Machine-learning estimates, not calculations

Im-3m V(110) on a R-3 NiTiO3(0001) substrate by estimated r2SCAN+rVV10 (remark: this method failed a lab check: work of separation) -> work of separation 3.05 J/m²
P6_3/mmc PdTe(10-10) on an I4/m Nb5Se4(100) substrate by estimated r2SCAN+rVV10 -> work of separation 0.52 J/m²
Hf(0001) on Pd2Si(10−11) (Fe2P structure) by estimated r2SCAN+rVV10 (remark: this method has passed no lab check, and failed one on pairs that react) -> work of separation 3.91 J/m²
F-43m BeTe(100) on a Pnnm RuP2(101) substrate by estimated r2SCAN+rVV10 -> work of separation 1.72 J/m²
Pm-3m HfRu(100) on a Fd-3m YNi2(100) substrate by estimated r2SCAN+rVV10 -> work of separation 3.89 J/m²
P6_3/mmc Nb2AlC(0001) on a Fm-3m SrSe(100) substrate by estimated r2SCAN+rVV10 (remark: this method failed a lab check: work of separation) -> work of separation 1.37 J/m²
AgMg(110)/polar orthorhombic hafnia-structured HfO2(210) stack by estimated r2SCAN+rVV10 (remark: this method failed a lab check: a work of adhesion's change between two substrates) -> work of separation 1.32 J/m²
AgMg(110)/W-terminated W2B(001) stack by estimated r2SCAN+rVV10 (remark: this method has passed no lab check, and failed one on pairs that react) -> work of separation 3.25 J/m²
I4/mcm Hf2Ge(101) on a P6_3/mmc Ru2B3(10-12) substrate by estimated r2SCAN+rVV10 -> work of separation 4.45 J/m²
Fm-3m Ac(110) on Cmcm ScGe(010) by estimated r2SCAN+rVV10 -> work of separation 1.62 J/m²
I4/mcm TlInSe2(100) on an I4/mmm Sr4P2O(110) substrate by estimated r2SCAN+rVV10 -> work of separation 0.46 J/m²
Fd-3m Lu2Ti2O7(110) on a Fm-3m Tl2PtCl6(110) substrate by estimated r2SCAN+rVV10 -> work of separation 0.54 J/m²
P6/mmm BaAg5(10-10) on a P6_3/mmc Ti2AlN(10-10) substrate by estimated r2SCAN+rVV10 -> work of separation 1.5 J/m²
P4_2/mnm IrO2(110) on a R-3m NiCl2(0001) substrate by estimated r2SCAN+rVV10 (remark: this method failed a lab check: work of separation) -> work of separation 0.37 J/m²
P2_12_12_1 Ag2SiO3(010) on an I-42d SiO2(101) substrate by estimated r2SCAN+rVV10 -> work of separation 1.59 J/m²
Pm-3m ErMg(100) on a P-3m1 Ta2C(01-11) substrate by estimated r2SCAN+rVV10 -> work of separation 2.85 J/m²